Approximate values from a learned model for known or invented materials (not calculations)

* Hf<sub>3</sub>C<sub>2</sub> (space group Immm), neutral C vacancy, C-rich: ML-r2SCAN formation energy 2.75 eV
* BiGa<sub>3</sub>B<sub>4</sub>O<sub>12</sub> (space group R-3c), neutral O vacancy, O-rich: ML-r2SCAN formation energy 5.90 eV
* SrSm<sub>2</sub>O<sub>4</sub> (strontium samarium oxide) (space group Fd-3m), neutral O vacancy, O-rich: ML-r2SCAN formation energy 6.86 eV
* W<sub>2</sub>SnO<sub>8</sub> (space group P-3m1), neutral O vacancy, O-rich: ML-r2SCAN formation energy 4.18 eV
* HfPtSr<sub>2</sub>O<sub>6</sub> (space group P2<sub>1</sub>), neutral O vacancy, O-rich: ML-r2SCAN formation energy 3.35 eV
* Ir19Cu14Si28 (space group I4/mmm), neutral Ir vacancy, Ir-rich: ML-r2SCAN formation energy 0.05 eV
* Ti<sub>3</sub>GeO<sub>8</sub> (space group I4<sub>1</sub>/amd), neutral O vacancy, O-rich: ML-r2SCAN formation energy 3.80 eV
* Zn<sub>13</sub>Rh<sub>4</sub>Sr<sub>3</sub> (space group Pm-3n), neutral Sr vacancy, Sr-rich: ML-r2SCAN formation energy 2.13 eV
* Pd<sub>6</sub>TaMg (space group P4/mmm), neutral Ta vacancy, Ta-rich: ML-r2SCAN formation energy 3.35 eV
* PtHg<sub>3</sub>Mg<sub>8</sub>S<sub>12</sub> (space group P1), neutral S vacancy, S-rich: ML-r2SCAN+rVV10 formation energy 1.92 eV
* GaAu<sub>3</sub>Li (space group Cmcm), neutral Li vacancy, Li-rich: ML-r2SCAN formation energy 1.52 eV
* Ta4PtZn2 (space group Cmmm), neutral Ta vacancy, Ta-rich: ML-r2SCAN formation energy 2.87 eV